1. BiRh4Se2 in No. 63: ML-r2SCAN+rVV10 bulk modulus 138 GPa
2. Bi6O17V6 in No. 149: ML-DFT-r2SCAN bulk modulus 99 GPa
3. Al3Mo2Ti4 in No. 12: ML-DFT-r2SCAN bulk modulus 141 GPa
4. Ag2AuCu9O6 in No. 164: ML-r2SCAN+U bulk modulus 97 GPa
5. Ba28Ga14Ir19 in No. 139: ML-DFT-r2SCAN bulk modulus 32.1 GPa
6. C4RhTi6 in No. 63: ML-DFT-r2SCAN bulk modulus 216 GPa
7. GaO4Ta in No. 13: ML-r2SCAN+U bulk modulus 221 GPa
8. K2Ag2ThSe4 in C2/m: ML-DFT-r2SCAN bulk modulus 30.9 GPa